Estimates, from a fitted model

Columns: ML-estimated Debye temperature [kelvins]; ML-estimated thermal conductivity [W m⁻¹ K⁻¹]
TiPd2Mo = 350, 28.0
LiSn2BiAs2 = 200, 1.38
Mo0.64Re0.36 = 380, 24.1
Sr2InFeO6 = 430, 2.79
YbNbTaVTi = 200, 9.8
Y0.06Sm0.94InCu2 = 270, 25.3
ZnHoW = 280, 15.2
BaCo2Si9 = 510, 11.5